Note: every value here is a machine-learned estimate of the named method's result; none was calculated or measured. Some random noise has been added.

Entry for the Tl(0001)/TaN-ended ε-TaN-type TaN(11-21) interface after the addition of 1.10 ML of H (remark: not checked against measurements): ML-r2SCAN separation energy per unit area (after relaxation, impurity kept on the side that minimizes the energy) = 0.5 J/m².
The ML-r2SCAN data give the film-substrate work of separation (including relaxation, with the impurity remaining on the surface where it is more stable) for the Co(0001)-on-zircon-type ZrSiO4(100) interface carrying H at a dose of 3.8e14 cm^-2 (remark: not checked against measurements) as 0.79 J/m2.
Evaluating the relaxed adhesion energy (work per area to split the interface, minimized over which surface keeps the impurity) for In(101) in contact with TiSi2(010) (C54 structure) across an interface containing Mg at a dose of 8.6e14 cm^-2 (remark: this method has passed no lab check, and failed one on pairs that react) with ML-r2SCAN+rVV10 gives 1.6 J/m².
As for Al(001) on VN(001) (rock salt structure) with F at 5.3 atoms per nm² between them (remark: not checked against measurements), the separation energy per unit area (after relaxation, impurity kept on the side that minimizes the energy) with ML-r2SCAN comes out at about 0.51 J/m2.
The ML-r2SCAN+rVV10 functional places the relaxed work of adhesion for an overlayer of Pb(001) on β-YF3-type YF3(001) with Mn at 13.8 atoms per nm² at the buried interface (remark: this method failed a lab check: a work of adhesion's change between two substrates) at 0.73 J/m2.
In this work, the work of separation after relaxation for the Cr(110)/KCl(110) (rock salt structure) interface after the addition of Cl at 10.0 atoms per nm² (remark: not checked against measurements) at the ML-r2SCAN level is about 0.05 J/m².
